Surrogate-model predictions

Q: What does estimated r²SCAN+rVV10 give for the CoGa$_{3}$ (001)/Cs (100) interface?
A: The ideal work of separation is 1.25 J m-2.

Q: What does estimated r²SCAN+rVV10 give for the AgScO$_{2}$ (0001)/BaZnOS (010) interface?
A: The ideal work of separation is 0.83 J m-2.

Q: What does estimated r²SCAN+rVV10 give for the NiSi (011)/Cu$_{3}$Ge (001) interface?
A: The ideal work of separation is 2.51 J m-2.

Q: What does estimated r²SCAN+rVV10 give for Pm-3m Ti3InN(100) on Pm-3m SrMg(100)?
A: The ideal work of separation is 1.96 J m-2.